Machine-learned estimates follow: all values approximate what the named method would give, and none is a calculation or measurement. Some random noise has been added.

The ML-estimated r2SCAN result for the interfacial work of separation (both surfaces relaxed, impurity retained by the one that binds it more strongly) of Ru(0001) on rutile-type RuO2(110) with F at a coverage of 2/3 ML between them (remark: not checked against measurements) is 0.6 J/m².
The value we adopt for the ML-estimated r2SCAN+rVV10 relaxed film-substrate work of separation of a layer of In(101) on a substrate of NiSi(011) (MnP structure) with 3.0e14 Cl atoms per square centimetre sandwiched between them (remark: this method has passed no lab check, and failed one on pairs that react) is about 1.26 J/m2.
Note on the Ni(001)-on-TiO2-ended BaTiO3(001) (cubic perovskite structure) interface carrying P at 7.6 atoms per nm² (remark: not checked against measurements): relaxed work of separation (impurity left on the energetically preferred surface) with ML-estimated r2SCAN is 0.6 J/m2.
Within the ML-estimated r2SCAN+rVV10 approximation, the work of separation for Pb(001)/TaN-ended TaN(11-21) (ε-TaN structure) with an amount of C equivalent to 3/4 ML between film and substrate (remark: this method has passed no lab check, and failed one on pairs that react) takes the value about 1.5 J/m².
The work of separation obtained with ML-estimated r2SCAN for Rh(111) deposited over 1.2e15 atoms/cm² of Ti on MnP-type PtSi(011) (remark: not checked against measurements) is 3.78 J/m².
The short answer is that the ML-estimated r2SCAN+rVV10 relaxed interfacial work of separation for Au(111) on Ta-ended Ta2N(0001) (ε-Fe2N structure) with H at a coverage of 0.62 ML between them (remark: this method has passed no lab check, and failed one on pairs that react) is 2.4 J/m2.
In ML-estimated r2SCAN, the interfacial work of separation associated with an interface holding Si impurities at 7.9e14 cm⁻² between Os(0001) and CaF2(111) (fluorite structure) (remark: not checked against measurements) is 0.4 J/m².
We consider an overlayer of In(101) on rock salt-type TiN(110) with Cl at 0.19 monolayer coverage at the buried interface (remark: not checked against measurements), for which the ML-estimated r2SCAN work of adhesion (energy per area to part the interface into relaxed surfaces, leaving the impurity where the energy is lower) is 1.0 J/m².
In the ML-estimated r2SCAN description of Sn(100) on Nb-ended Nb2AlC(0001) (211 MAX structure) with an amount of Si equivalent to 0.60 ML where the two meet (remark: not checked against measurements), the relaxed work of separation (cost per unit area of detaching the film, with the impurity on the more favourable face) is about 1.56 J/m².
Entry for Pt(111) on polar orthorhombic hafnia-type ZrO2(210) with B at a dose of 1.4e15 cm^-2 trapped beneath the film (remark: not checked against measurements): ML-estimated r2SCAN relaxed adhesion energy (work per area to split the interface, minimized over which surface keeps the impurity) = about 1.85 J/m2.
Going by ML-estimated r2SCAN+rVV10, the relaxed adhesion energy (work per area to split the interface, minimized over which surface keeps the impurity) for a layer of Sc(0001) on a substrate of MgAl2O4(001) (spinel structure) with B at 7.7 atoms per nm² sandwiched between them (remark: this method failed a lab check: a work of adhesion's change between two substrates) should be about 1.37 J/m².
For the interface between Ir(001) and fluorite-type CaF2(111) containing C at 3.9 atoms per nm² (remark: this method failed a lab check: a work of adhesion's change between two substrates), the relaxed adhesion energy (work per area to split the interface, minimized over which surface keeps the impurity) at the ML-estimated r2SCAN+rVV10 level of theory is about 0.38 J/m2.
When an interface holding Mg at a coverage of 0.73 ML between Pd(001) and delafossite-type PtCoO2(11-20) (remark: this method has passed no lab check, and failed one on pairs that react) is treated with ML-estimated r2SCAN+rVV10, the interfacial work of separation is 3.0 J/m².
The ML-estimated r2SCAN number for the relaxed work of separation (cost per unit area of detaching the film, with the impurity on the more favourable face) of the Mg(0001)/anti-rutile-type Ti2N(111) interface with 5.5e14 atoms/cm² of C (remark: not checked against measurements) is about 1.8 J/m2.
For a system consisting of the TiN(001)-on-CoSi(001) (FeSi structure) interface carrying 3.9 C atoms per square nanometre (remark: not checked against measurements), the ML-estimated r2SCAN relaxed work of adhesion is 1.1 J/m².
